{"compound": "CeHf3O8", "space_group": "C2", "system": "(001) surface", "method": "ML-RPBE", "RPBE ΔE_ads(*N) [eV]": 2.6}
{"compound": "SnRh₄Hf₃", "space_group": "Im3̄m, no. 229", "system": "(100) face", "method": "an ML model of the study of adsorption in HSE06+D4 (starting from r2SCAN's structures)", "adsorption energy E_ads of CO calculated using HSE06 with the D4 dispersion correction [eV]": -2.0}
{"compound": "Pt₂Ca₃Ni", "space_group": "P6₃/mmc, no. 194", "system": "(101̄0) face", "method": "ML-RPBE", "RPBE ΔE_ads(*N) [eV]": 0.1}
{"compound": "Pb₈Pd₂ZnY₁₂", "space_group": "F4̄3m, no. 216", "system": "(110) face", "method": "ML-RPBE", "RPBE ΔE_ads(*S) [eV]": -3.1}
{"compound": "Zn₄AuAg₃", "space_group": "I4/mmm, no. 139", "system": "(107) face", "method": "an ML model of the study of adsorption in HSE06+D4 (starting from r2SCAN's structures)", "S adsorption energy (HSE06+D4) [eV]": -1.1}
{"compound": "NaAsSe₃", "space_group": "P2₁, no. 4", "system": "(001) face", "method": "an ML model of the study of adsorption in HSE06 (starting from r2SCAN+rVV10's structures)", "adsorption energy E_ads of S at the HSE06 level [eV]": 0.7}
{"compound": "CoPd2Ir", "space_group": "P4/mmm", "system": "(001) surface", "method": "ML-DFT (r2SCAN)", "r²SCAN ΔE_ads(H) [eV]": -0.4}
{"compound": "Er2Re4Mn3B6", "space_group": "R-3m", "system": "(10-14) surface", "method": "ML-DFT (r2SCAN)", "r²SCAN ΔE_ads(H) [eV]": -1.1}
{"compound": "Eu3Cu4Si4", "space_group": "Immm", "system": "(121) surface", "method": "ML-RPBE", "RPBE ΔE_ads(*N) [eV]": -0.6}
{"compound": "GaPt₃La₃", "space_group": "C2/m, no. 12", "system": "(510) face", "method": "ML-RPBE", "RPBE E_ad(OH) [eV]": -1.6}
{"compound": "Be₄AgCu₅", "space_group": "P4mm, no. 99", "system": "(110) face", "method": "ML-RPBE", "RPBE ΔE_ads(*O) [eV]": -1.2}
{"compound": "Pt₉Ni₄Cu₁₆V", "space_group": "P2/c, no. 13", "system": "(221̄) face", "method": "an ML model of the study of adsorption in HSE06+D4 (starting from r2SCAN's structures)", "H adsorption energy (HSE06+D4) [eV]": -0.8}
{"compound": "Ir₄Cr₃", "space_group": "P2/m, no. 10", "system": "(111) face", "method": "ML-RPBE", "RPBE E_ad(OOH) [eV]": 2.7}
{"compound": "AgPrGe", "space_group": "P6₃mc, no. 186", "system": "(101̄2) face", "method": "ML-RPBE", "RPBE ΔE_ads(*H) [eV]": -0.6}
{"compound": "SnZr₄C₂", "space_group": "Cmcm, no. 63", "system": "(001) face", "method": "ML-RPBE", "RPBE E_ad(OH) [eV]": -2.4}
{"compound": "MoO₃", "space_group": "P2₁/c, no. 14", "system": "(100) face", "method": "an ML model of the study of adsorption in HSE06+D4 (starting from r2SCAN's structures)", "adsorption energy E_ads of NH₃ calculated using HSE06 with the D4 dispersion correction [eV]": -1.2}